Estimates for ideal, clean interfaces

Formula  Theory  Remark  Work of separation [J/m²]
P63/mmc Ti3SiC2(10-12) on P6/mmm HfB2(10-11)  ML-predicted r2SCAN+rVV10  -  3.96
Zr2Ni(110)/V5Si3(101)  ML-predicted r2SCAN+rVV10  -  4.21
SrN2O6(100)/cubic ZnS(100)  ML-predicted r2SCAN+rVV10  -  0.29
TaC(100)/Dy2O2Te(103)  ML-predicted r2SCAN+rVV10  this method failed a lab check: work of separation  1.17